Machine-learning estimates, not calculations

Zr3AlN (001)/Nb5Ge3 (211) stack | ML-r²SCAN+rVV10 | work of separation 3.2 J/m²
V (100)/YbHg (110) stack | ML-r²SCAN+rVV10 | work of separation 2.48 J/m²
Ba2ZnN2 (001)/PbZrO3 (001) stack | ML-r²SCAN+rVV10 | work of separation 2.91 J/m²
Fe3Al2Si4 (010)/W5Si3 (101) stack | ML-r²SCAN+rVV10 | work of separation 3.83 J/m²
Pd7Se4 (010)/Fe (100) stack | ML-r²SCAN+rVV10 | work of separation 2.75 J/m²
Os (0001) on top of V-terminated VB2 (0001) (aluminium diboride structure) | ML-r²SCAN+rVV10 (remark: this method has passed no lab check, and failed one on pairs that react) | work of separation 6.11 J/m²
Re (0001) on top of Al-terminated Ti2AlN (0001) (211 MAX structure) | ML-r²SCAN+rVV10 (remark: this method has passed no lab check, and failed one on pairs that react) | work of separation 3.98 J/m²
Zr2Si (001)/Mo3Si (100) stack | ML-r²SCAN+rVV10 | work of separation 4.94 J/m²